Formula, Symmetry, Method, Pugh's ductility index (B/G)
tetragonal Zn15Cu2BMo3, "I4mm, No. 107", ML-DFT (r2SCAN), 2.10
monoclinic Ir2In5, "C2/c, No. 15", ML-DFT (r2SCAN), 2.71
rhombohedral Sr2Mg3Al, "R-3m, No. 166", ML-DFT (r2SCAN), 1.45
orthorhombic CaCrB4, "Cmmm, No. 65", ML-DFT (r2SCAN), 0.981
triclinic SrZnH16Au2C8N7, "P-1, No. 2", ML-r²SCAN+rVV10, 2.60
monoclinic RbHS2O7, "Pm, No. 6", ML-DFT (r2SCAN), 2.01
cubic AgSn, "Pm-3m, No. 221", ML-DFT (r2SCAN), 7.71
SnGeO3, R-3c, ML-DFT (r2SCAN), 1.83
Pd6Ge2Si, P-62m, ML-DFT (r2SCAN), 3.37
monoclinic ScMnCu4, "C2/m, No. 12", ML-DFT (r2SCAN), 2.72
orthorhombic Sc3Pt3Zn2Al, "Amm2, No. 38", ML-DFT (r2SCAN), 3.96
YTi(PS4)2, C2, ML-r²SCAN+U, 1.73
monoclinic Hf9V3Co8Ir3Rh4, "P2, No. 3", ML-DFT (r2SCAN), 2.40
hexagonal VIn3Ga3Ni7, "P63mc, No. 186", ML-DFT (r2SCAN), 2.48
tetragonal Y5TiFe4, "P4/mmm, No. 123", ML-DFT (r2SCAN), 2.21
Y4Ir7Mg6, Im-3m, ML-DFT (r2SCAN), 2.45
tetragonal Pr6Mn3V11Ge14, "I4/mmm, No. 139", ML-DFT (r2SCAN), 1.36
orthorhombic BiPd3O6, "Cmmm, No. 65", ML-DFT (r2SCAN), 3.31
Sm4MgRu, F-43m, ML-DFT (r2SCAN), 2.30
trigonal Zr3Ag8Ga, "P3m1, No. 156", ML-DFT (r2SCAN), 3.57
monoclinic Zn2Cr16GaSi9Os8, "C2/m, No. 12", ML-DFT (r2SCAN), 1.55
monoclinic YCr2Ge2, "C2/m, No. 12", ML-DFT (r2SCAN), 1.46
tetragonal La10Bi4O3, "I4/mmm, No. 139", ML-DFT (r2SCAN), 2.33
hexagonal Cs7Np2Te10S4, "P-6, No. 174", ML-r²SCAN+rVV10, 2.09
triclinic Ta2NiGe, "P-1, No. 2", ML-DFT (r2SCAN), 2.49
monoclinic NaAg3Zn, "Cm, No. 8", ML-DFT (r2SCAN), 3.64
tetragonal Mo4Ru5Sn, "P4/mmm, No. 123", ML-DFT (r2SCAN), 2.38
tetragonal ordered BaTe0.8S0.2, "I4/mmm, No. 139", ML-r²SCAN+rVV10, 1.76
Sr4Al2Si9Ir4W, Cm, ML-DFT (r2SCAN), 1.97
cubic Sc4AsTe3, "Pm-3m, No. 221", ML-DFT (r2SCAN), 1.76
tetragonal Pd5ZrSi, "P42/mnm, No. 136", ML-DFT (r2SCAN), 2.83
orthorhombic La7Al8GaGe8C4, "Amm2, No. 38", ML-DFT (r2SCAN), 1.50